compound & space group & functional & ideal solar conversion efficiency of a 0.5 micron thick PV cell without phonon-assisted absorption [%] \\
\hline
MgCdGa$_4$S$_8$ & No. 81 & ML-r2SCAN shifted to the HSE06 gap & 1.0 \\